Machine-learning estimates (not calculations):

Calculations on Tl4Ga2Se5 in Pna21 with ML-HSE06+D3 yield a predicted energy gap of 1.80 eV.
With ML-HSE06 hybrid DFT, we obtain for LuScCd₂Se₃S₃ in C2/c, #15 a predicted energy gap of 1.88 eV.
With ML-G0W0 with spin-orbit coupling, we obtain for Ba₆Y₂Ti₄O₁₇ in P6₃/mmc, #194 a predicted energy gap of 4.96 eV.
With ML-HSE06 hybrid DFT, we obtain for Ac3Te4Br in Pnma a predicted energy gap of 1.30 eV.
With ML-HSE06 hybrid DFT, we obtain for Sc₄Nb₂Al₉W₁₂C₉ in P3m1, #156 a predicted energy gap of 0.00 eV.
Calculations on CaMn₂O₄ in Pbcn, #60 with ML-HSE06 hybrid DFT yield a predicted energy gap of 3.56 eV.
With ML-HSE06 hybrid DFT, we obtain for LiLa3BiSbS8 in Fdd2 a predicted energy gap of 2.05 eV.
Calculations on Sr₆Ca₂As₂O₅ in C2/m, #12 with ML-HSE06 hybrid DFT yield a predicted energy gap of 1.99 eV.
With ML-DD-r2SCANH, we obtain for Y₂MgSnO₆ in P-1, #2 a predicted energy gap of 6.61 eV.
With ML-DD-RSH-CAM with spin-orbit coupling, we obtain for MgBaTe₂ in I-42d, #122 a predicted energy gap of 2.75 eV.
Calculations on Li₂HfZr₃N₆ in C2/m, #12 with ML-HSE06 hybrid DFT yield a predicted energy gap of 1.88 eV.
Calculations on CoBi₃ in Im-3, #204 with ML-HSE06 hybrid DFT yield a predicted energy gap of 0.23 eV.